Estimates, from a fitted model

# ML-estimated heat of formation [eV atom⁻¹]; ML-estimated atomic volume [Å³ per atom]
U1.24Ti1.76O6 | -3.5 12.5
AmGe (Fm-3m, #225) | -0.8 24
K2Th3PbCl18 | -2.2 30
diuranium trioxide | -3.4 14.8
U7Sn3 | -0.19 24
ThFe6 | -0.07 14.7
BaUS4 | -1.8 25
plutonium monocarbide | -0.37 16.2
ThNi3 | -0.40 15.5
Th3Pd4 | -0.9 22
ThSi3 | -0.49 18.6
U0.9Ti2.1O6 | -3.4 12.2
neptunium pentachloride | -1.8 28
U3Mn4O14 | -2.8 12.6
Ca2UNiO6 | -3.0 12.5
BaAm3I2Cl9 | -2.3 28